These calculated values have been blurred a little, so none is exact.

The approximate r2SCAN+rVV10 prediction for the work of separation without relaxation of the AuIn₂(111)–ML tungsten disulfide interface is 0.40 J/m².
For the vanadium diselenide–ML molybdenum diselenide interface, the work of separation without relaxation expected from approximate r2SCAN+rVV10 is about 0.17 J/m².
Next is the arsenic(0001)–ML WSSe (S side down) interface, where approximate r2SCAN+rVV10 puts the work of separation without relaxation at about 0.80 J/m².
Approximate DFT (r2SCAN) | crystalline NbTaN2 on amorphous HfO2 with 4.5 O/nm² between them (remark: a learned potential made the glass) | ideal work of separation with unrelaxed surfaces | 4.65 J/m²
Question: For a film of crystalline Zr₃Nb on a-ZrO₂, with 4.5 interfacial O atoms per nm² (remark: a learned potential made the glass), what is the ideal work of separation with unrelaxed surfaces in approximate DFT (r2SCAN)? Answer: about 4.27 J/m².
The approximate r2SCAN+rVV10 result for the work of separation without relaxation of the Ta₂Se–ML germanium monosulfide interface is 0.3 J/m².
For monolayer WSSe (Se side down) on Td-MoTe2, the approximate r2SCAN+rVV10 work of separation without relaxation is 0.02 J/m².
With the approximate DFT (r2SCAN) functional, the ideal work of separation with unrelaxed surfaces for a film of crystalline Zr₃ScC₄ on a-Al₂O₃, with 7 interfacial O atoms per nm² (remark: a learned potential made the glass) works out to 1.71 J/m².
For a film of PtRu on a-SiO₂ (remark: a learned potential made the glass), the ideal work of separation with unrelaxed surfaces expected from approximate DFT (r2SCAN) is about 0.0 J/m².
Entry for a film of crystalline W₃Y on a-ZrO₂, with 4.5 interfacial O atoms per nm² (remark: a learned potential made the glass): approximate DFT (r2SCAN) ideal work of separation with unrelaxed surfaces = 3.09 J/m².
